Surrogate-model predictions

## Fm-3m ZrO2(110) on Fm-3m YN(100)
ML-estimated r2SCAN+rVV10 results
work of separation: 2.03 J/m²

## fcc Pd (100) grown on orthorhombic Cs2Se3 (110)
ML-estimated r2SCAN+rVV10 results
remark: this method failed a lab check: work of separation
work of separation: 1.37 J/m²

## A15 Nb3Te (111) grown on trigonal Er2O2Se (0001)
ML-estimated r2SCAN+rVV10 results
remark: this method failed a lab check: work of separation
work of separation: 2.03 J/m²

## bcc W (110) grown on monoclinic CoGe (110)
ML-estimated r2SCAN+rVV10 results
work of separation: 4.64 J/m²